Rough figures, taken from calculations and perturbed at random

rutile GeO2, Hf_Ge–V_Ge pair carrying total charge -4 by approximate r2SCAN -> long-range migration barrier (along [1 1 0]) 3.59 eV
HfZrO4 (Pc), La on Hf's site next to Ta on Hf's site, an ordered alloy by approximate HSE06 -> ε(+1/0) referenced to the valence band edge 0.1 eV
HfO2 (Pca21), vanadium migration by the interstitial mechanism, polar orthorhombic, charge +2, unpaired electrons: 3 by approximate hybrid DFT (HSE06) (remark: r2SCAN's barrier changed by +0.32 eV from the smaller supercell to the larger, so it may not be converged in the cell's size) -> migration barrier Em in the [0 0 1] direction 2.8 eV
4H-SiC (P63mc), Mg at a Si site paired with Si in place of one C atom by approximate HSE06 -> transition level above valence band (+3/0) 1.25 eV
wurtzite AlN, nearest-neighbor pair of lithium on the aluminum site and substitutional boron on the aluminum sublattice by approximate HSE06 -> ε(-1/-2) − E_V 1.54 eV
monoclinic ZrO2 (P21/c), substitutional F on the O site in the first coordination shell of one Ti atom in place of a host Zr atom by approximate HSE06 -> binding energy (positive if they attract) (F_O(+1) + Ti_Zr(0) → F_O–Ti_Zr(+1)) -0.11 eV
α-Al2O3, Ga in place of one Al atom paired with an O interstitial by approximate HSE06 -> transition level above valence band (0/-2) 4 eV
bixbyite In2O3, In monovacancy adjacent to a single F atom replacing O by approximate HSE06 -> charge-neutral pair binding energy 1.75 eV
diamond cubic Si (Fd-3m), C_i defect with a single Au atom replacing Si as its nearest neighbour by approximate HSE06 (remark: Au_Si–C_i(-1) can rearrange into a lower defect; Au_Si–C_i can rearrange into a lower defect) -> ε(0/-1) referenced to the valence band edge 0.62 eV
hexagonal GaN, Al on Ga's site next to Li on Ga's site by approximate HSE06 -> ε(-1/-2) − E_V 0.96 eV
Y2O3, S interstitial [+2], bixbyite by approximate r2SCAN -> diffusion barrier (in all three dimensions) 1.65 eV
rutile TiO2, Fe on interstitial sites carrying total charge +3, unpaired electrons: 3 by approximate r2SCAN (remark: The test that the top is a first-order saddle didn't settle; If the spin changes on the way, to 5 unpaired electrons, the barrier in r2SCAN could be as low as 0.20 eV; In HSE06 the form with 5 unpaired electrons is 0.30 eV lower, and its own barrier is 0.24 eV) -> hopping barrier for long-range diffusion (along [0 0 1]) 0.51 eV
zinc-blende InP, S_P substitution paired with a H_i interstitial by approximate HSE06 -> binding energy (positive if they attract) (S_P(+1) + H_i(-1) → S_P–H_i(0)) 0.53 eV
rock-salt MgO, B substituting for Mg next to Ti occupying one Mg site by approximate HSE06 (remark: B_Mg–Ti_Mg(-2) has rearranged away from the named sites; the host may rearrange around B_Mg–Ti_Mg(-2); some electrons of B_Mg–Ti_Mg(-2) may be the host's own; B_Mg–Ti_Mg(-3) can rearrange into a lower defect; B_Mg–Ti_Mg(-3) has rearranged away from the named sites; the host may rearrange around B_Mg–Ti_Mg(-3); some electrons of B_Mg–Ti_Mg(-3) may be the host's own; B_Mg–Ti_Mg can rearrange into a lower defect) -> E(-2/-3) − E_VBM 6.07 eV
hafnon, HfSiO4, 1NN complex of substitutional Y on the Hf site with La on the Hf sublattice by approximate HSE06 -> pair binding energy (La_Hf(-1) + Y_Hf(-1) → La_Hf–Y_Hf(-2)) 0.03 eV